Learned estimates of DFT results for real and hypothetical materials:

Formula	Space group	System	Method	Remark	Result
monoclinic In2BaO4	P21/m, monoclinic	Ag_In	ML-r²SCAN with HSE06 band edges	further charges may be stable	transition level above valence band (0/-1) 2.00 eV
I4/mcm Mo2B(001) on Cc Cu2GeSe3(010)	-	-	ML-r²SCAN+rVV10	this method failed a lab check	work of separation 3.11 J/m²
(100)-oriented monoclinic Zn2TeO5 surface	C2/c, monoclinic	-	ML-r2SCAN meta-GGA	-	ionization potential 6.97 eV
monoclinic RuPS	P21/c, monoclinic	H_i	ML-HSE06 hybrid DFT	further charges may be stable	transition level above valence band (+1/0) 0.87 eV
MgZnBi	C2/m	-	ML-HSE06 hybrid DFT	-	predicted band gap 0.00 eV
melt-quenched amorphous indium germanium niobium oxide (In0.77Ge0.19Nb0.04O1.635)	-	-	ML-r²SCAN+rVV10	a learned potential made the glass	Young's modulus 101 GPa
melt-quenched amorphous SiAlON (34.5 at.% Si, 5.6 at.% Al, 25.2 at.% O and 34.8 at.% N)	-	-	ML-r²SCAN+rVV10	a learned potential made the glass	formation energy -1.80 eV/atom
Sr2Fe2OSe2F2	I4/mmm	-	ML-r²SCAN and HSE06	-	electronic permittivity 4.60
orthorhombic FeSr4SbO8	Cmmm, orthorhombic	-	ML-r²SCAN+U	-	predicted band gap 2.59 eV
DyCuAu	I4mm	-	ML-DFT (PBEsol)	-	resistivity at 300 K 14.0 μΩ cm
ML Sb2Te3/Cu3Au(111)	-	-	ML-r²SCAN+rVV10	-	unrelaxed work of separation 1.01 J/m²
amorphous Fe40Si33Al27 oxynitride with 24% N	-	-	ML-r2SCAN meta-GGA	a learned potential made the glass	static dielectric constant 9.4